| formula | symmetry | system | functional | diffusion energy barrier [eV] |
|---|---|---|---|---|
| Zn<sub>3</sub>Al | Pm-3m, No. 221 | interstitial Zn diffusion, path: the easiest | ML-r2SCAN on a learned potential's paths | 0.02 |
| Be<sub>3</sub>AlN<sub>3</sub> | P6<sub>3</sub>/mmc, No. 194 | migration of the Be vacancy, ion charge: 2, path: the easiest | ML-r2SCAN on a learned potential's paths | 1.32 |
| Ca<sub>4</sub>Ta<sub>2</sub>O<sub>9</sub> | P-3c1, No. 165 | interstitial Ca diffusion, ion charge: 2, path: the easiest | ML-r2SCAN on a learned potential's paths | 1.22 |
| CdF<sub>2</sub> | Fm-3m, No. 225 | migration of the Cd vacancy, ion charge: 2, path: the easiest | ML-r2SCAN on a learned potential's paths | 1.40 |
| Ta<sub>3</sub>Se<sub>2</sub> | Aem2, No. 39 | interstitial Se diffusion, ion charge: -2, path: the easiest | ML-r2SCAN+rVV10 on a learned potential's paths | 1.58 |
| AlPO4 | I41/amd | Al migration by the vacancy mechanism, charge: 3, path: the easiest | ML-r2SCAN on a learned potential's paths | 2.16 |
| NaMnScO<sub>3</sub> | P2<sub>1</sub>, No. 4 | migration of the O vacancy, ion charge: -2, path: the easiest | ML-r2SCAN on a learned potential's paths | 0.87 |
| Ni<sub>2</sub>HgSiS<sub>4</sub> | Pmn2<sub>1</sub>, No. 31 | migration of the Ni vacancy, ion charge: 1, path: the easiest | ML-HSE06 on a learned potential's paths | 0.91 |
| RbLaSeS | R3m, No. 160 | migration of the Se vacancy, ion charge: 2, path: the easiest | ML-HSE06 on a learned potential's paths | 1.41 |
| PdS | P42/m | Pd migration by the interstitial mechanism, charge: 2, path: the easiest | ML-HSE06 on a learned potential's paths | 0.67 |
| Zn2HgSnTe4 | I-42m | interstitial Zn diffusion, path: the easiest | ML-r2SCAN+rVV10 on a learned potential's paths | 0.52 |
| beta-ZnMoO<sub>4</sub> | - | interstitial Zn diffusion, ion charge: 2, path: the easiest | ML-HSE06 on a learned potential's paths | 0.94 |
| cubic double perovskite Sr<sub>2</sub>NiMoO<sub>6</sub> | - | migration of the O vacancy, ion charge: -2, path: the easiest | ML-HSE06 on a learned potential's paths | 0.97 |
| MgIn<sub>2</sub>SnN<sub>4</sub> | I-42m, No. 121 | migration of the Mg vacancy, ion charge: 2, path: the easiest | ML-r2SCAN on a learned potential's paths | 3.61 |
| Ag2ZrSe3 | P1 | Zr migration by the interstitial mechanism, charge: 1, path: the easiest | ML-HSE06 on a learned potential's paths | 1.24 |
| ZnF<sub>2</sub> | P4<sub>2</sub>/mnm, No. 136 | migration of the Zn vacancy, ion charge: 2, path: the easiest | ML-HSE06 on a learned potential's paths | 0.77 |
| InAlSe3 | Pnma | In migration by the vacancy mechanism, charge: 3, path: the easiest | ML-r2SCAN+rVV10 on a learned potential's paths | 0.99 |
| Ba<sub>3</sub>Nb<sub>2</sub>S<sub>9</sub> | P2<sub>1</sub>/c, No. 14 | interstitial Ba diffusion, ion charge: 2, path: the easiest | ML-r2SCAN+rVV10 on a learned potential's paths | 0.78 |
| triclinic CaSi<sub>2</sub>O<sub>5</sub> | - | migration of the Ca vacancy, ion charge: 2, path: the easiest | ML-HSE06 on a learned potential's paths | 3.18 |
| Zr<sub>5</sub>Ga<sub>3</sub> | P-62m, No. 189 | migration of the Zr vacancy, path: the easiest | ML-r2SCAN on a learned potential's paths | 0.97 |
| Co<sub>4</sub>Ge<sub>6</sub>W<sub>2</sub>N<sub>9</sub> | R-3m, No. 166 | migration of the Ge vacancy, path: the easiest | ML-r2SCAN on a learned potential's paths | 1.35 |
| CaAu2Ga2 | P4/nmm | Ga migration by the vacancy mechanism, path: the easiest | ML-r2SCAN on a learned potential's paths | 0.83 |
| Mn<sub>3</sub>Fe | P6<sub>3</sub>/mmc, No. 194 | migration of the Mn vacancy, path: the easiest | ML-r2SCAN on a learned potential's paths | 0.81 |
| CaAc<sub>2</sub>PdO<sub>5</sub> | Ia-3, No. 206 | interstitial Ac diffusion, ion charge: 3, path: the easiest | ML-r2SCAN on a learned potential's paths | 1.36 |